Machine-learning estimates for real and hypothetical materials

Calculations on amorphous Si0.7Ge0.3O2 on 4H-SiC with ML-r²SCAN with hybrid band edges (remark: a learned potential made the glass; this method failed a lab check) yield an electron barrier of 1.92 eV.